Compound; Method; Unrelaxed work of separation [J/m²]
monolayer WSSe (S side down) on RuAl(110); ML-r2SCAN+rVV10; 1.39
1L platinum disulfide/niobium disulfide interface; ML-r2SCAN+rVV10; 0.29